Neural-network predictions for real and hypothetical materials

ML-r²SCAN gives Sc5Al5In4Ga10 (C2/m) a highest plasma frequency ωp in any direction of 4.5 eV.

ML-r2SCAN+rVV10 gives CuZn(110) on Nb-ended NbB2(0001) (aluminium diboride structure) a metal–substrate distance of 2.2 angstrom.

ML-r²SCAN gives Hf3Ta7Zn2Rh2 (R-3, rhombohedral) a minimum plasma frequency of 2.3 eV.

ML-r²SCAN gives PtAsSe4 (I4_1md, tetragonal) an average speed of sound of 1.9 km/s.

ML-r2SCAN+rVV10 gives amorphous Zr72Al28 oxide (remark: a learned potential made the glass) an average distance between bonded atoms of 2.07 angstrom.

ML-HSE06 predicts that C9H14S2Pb6 (P2_1, monoclinic) has an estimated fundamental gap including spin–orbit effects of 2.0 eV.

ML-r²SCAN predicts that a neutral Np vacancy in Cs3KNp2Te6 (C2/m) has a change in net magnetic moment per vacancy of 1.50 Bohr magnetons.

ML-r²SCAN predicts that Sr2CrIrO6 (P2_1/c, monoclinic) has an elastic stiffness constant C12 of 132 GPa.